Estimated by a model fitted to DFT

{"formula": "Ia-3 Pr2O3(110) on F-43m AlAs(110)", "xc": "ML-r2SCAN+rVV10", "work of separation [J/m^2]": 1.84}
{"formula": "body-centered tetragonal In(101) on a zinc-blende AlSb(111)A substrate", "xc": "ML-r2SCAN+rVV10", "remark": "this method failed a lab check: work of separation", "work of separation [J/m^2]": 0.91}
{"formula": "Pm-3m HoRh(110) on I4/mmm NbGa3(101)", "xc": "ML-r2SCAN+rVV10", "work of separation [J/m^2]": 2.98}
{"formula": "Cmcm ScGe2(021) on P-4m2 InGaP2(112) [zincblende (110)]", "xc": "ML-r2SCAN+rVV10", "remark": "this method failed a lab check: work of separation", "work of separation [J/m^2]": 1.08}
{"formula": "orthorhombic Ag3Sn(100) on an orthorhombic SrSn(001) substrate", "xc": "ML-r2SCAN+rVV10", "work of separation [J/m^2]": 1.2}
{"formula": "Mo(110) on antifluorite-type Na2O(110)", "xc": "ML-r2SCAN+rVV10", "remark": "this method failed a lab check: a work of adhesion's change between two substrates", "work of separation [J/m^2]": 1.51}
{"formula": "fcc Ni(111) on a SiC(110) (F-43m) substrate", "xc": "ML-r2SCAN+rVV10", "remark": "this method failed a lab check: work of separation", "work of separation [J/m^2]": 3.83}
{"formula": "Fd-3m LiZn(100) on I41/amd TbPO4(110)", "xc": "ML-r2SCAN+rVV10", "remark": "this method failed a lab check: work of separation", "work of separation [J/m^2]": 0.98}
{"formula": "hexagonal CaP(10-10) on an orthorhombic BaB2Se6(001) substrate", "xc": "ML-r2SCAN+rVV10", "work of separation [J/m^2]": 0.75}
{"formula": "I4/m Hf5Te4(110) on Im-3m W(111)", "xc": "ML-r2SCAN+rVV10", "work of separation [J/m^2]": 2.15}
{"formula": "cubic Rb2Se(111) on a tetragonal MnF2(101) substrate", "xc": "ML-r2SCAN+rVV10", "work of separation [J/m^2]": 0.67}
{"formula": "rhombohedral RbLaS2(0001) on a cubic Mg2Sn(111) substrate", "xc": "ML-r2SCAN+rVV10", "work of separation [J/m^2]": 0.18}
{"formula": "Fm-3m Co2MnSn(111) on Fd-3m HfMo2(111)", "xc": "ML-r2SCAN+rVV10", "work of separation [J/m^2]": 5.13}
{"formula": "cubic V3Sb(100) on a monoclinic NbAs2(10-1) substrate", "xc": "ML-r2SCAN+rVV10", "work of separation [J/m^2]": 2.71}
{"formula": "Ni(111) on SrO(001) (rock salt structure)", "xc": "ML-r2SCAN+rVV10", "remark": "this method failed a lab check: a work of adhesion's change between two substrates", "work of separation [J/m^2]": 1.13}
{"formula": "palmierite-type Ba3V2O8(01-12) on a tetragonal CuGaS2(101) substrate", "xc": "ML-r2SCAN+rVV10", "work of separation [J/m^2]": 0.89}
{"formula": "Ag(001) on Ti-terminated 211 MAX-type Ti2GaC(0001)", "xc": "ML-r2SCAN+rVV10", "remark": "this method has passed no lab check, and failed one on pairs that react", "work of separation [J/m^2]": 3.32}
{"formula": "hexagonal MoSe2(0001) on a tetragonal TmOI(001) substrate", "xc": "ML-r2SCAN+rVV10", "work of separation [J/m^2]": 0.26}
{"formula": "hexagonal BeO(11-20) on a trigonal Te(10-10) substrate", "xc": "ML-r2SCAN+rVV10", "work of separation [J/m^2]": 0.27}
{"formula": "orthorhombic Ba2ZnAs2(010) on an orthorhombic P(010) substrate", "xc": "ML-r2SCAN+rVV10", "work of separation [J/m^2]": 0.6}
{"formula": "hexagonal MoN(10-11) on a cubic VN(100) substrate", "xc": "ML-r2SCAN+rVV10", "work of separation [J/m^2]": 2.81}
{"formula": "fcc Rh(110) on a monoclinic NbSb2(10-1) substrate", "xc": "ML-r2SCAN+rVV10", "work of separation [J/m^2]": 3.37}
{"formula": "Pm-3m Ti3InN(111) on Cmcm YGe3(001)", "xc": "ML-r2SCAN+rVV10", "work of separation [J/m^2]": 2.74}
{"formula": "fluorite-type NiSi2(110) on a cubic Li3Sb(110) substrate", "xc": "ML-r2SCAN+rVV10", "remark": "this method failed a lab check: work of separation", "work of separation [J/m^2]": 1.06}
{"formula": "D022 NbGa3(112) on a cubic RhSi(100) substrate", "xc": "ML-r2SCAN+rVV10", "work of separation [J/m^2]": 2.57}
{"formula": "anti-ThCr2Si2-type Gd2BiO2(103) on a tetragonal ScPO4(110) substrate", "xc": "ML-r2SCAN+rVV10", "remark": "this method failed a lab check: work of separation", "work of separation [J/m^2]": 0.91}
{"formula": "P63/mmc CuScO2(11-20) on C2/c Ba2ZnO3(001)", "xc": "ML-r2SCAN+rVV10", "work of separation [J/m^2]": 1.46}
{"formula": "P63/mmc Nb2AlC(0001) on F-43m NbFeSb(100)", "xc": "ML-r2SCAN+rVV10", "remark": "this method failed a lab check: work of separation", "work of separation [J/m^2]": 3.87}
{"formula": "Fm-3m AcH2(110) on P-3m1 TiS2(0001)", "xc": "ML-r2SCAN+rVV10", "remark": "this method failed a lab check: work of separation", "work of separation [J/m^2]": 1.75}
{"formula": "AgMg(110) on fluorite-type ThO2(110)", "xc": "ML-r2SCAN+rVV10", "remark": "this method failed a lab check: a work of adhesion's change between two substrates", "work of separation [J/m^2]": 0.97}
{"formula": "P63/mmc AuSn(0001) on F-43m InP(111)A", "xc": "ML-r2SCAN+rVV10", "remark": "this method failed a lab check: work of separation", "work of separation [J/m^2]": 1.77}
{"formula": "bcc Nb(111) on a monoclinic InTaO4(010) substrate", "xc": "ML-r2SCAN+rVV10", "remark": "this method failed a lab check: work of separation", "work of separation [J/m^2]": 2.73}